Surrogate-model predictions for known or invented materials (not first-principles results).

- ScAsO3 [R3m]: ML-r²SCAN maximum longitudinal phonon frequency at the Gamma point 818 cm-1
- intermetallic NiCo4Cu3 [I4/mmm]: ML-r²SCAN Young's modulus E 205 GPa
- cubic ZnS (110)/orthorhombic MgSiN2 (010) stack: ML-r2SCAN+rVV10 minimum atom–atom distance between film and substrate 1.96 angstrom
- Ag2ZnSiO4 [Pc]: ML-r²SCAN F_vib(600 K) -89 meV atom⁻¹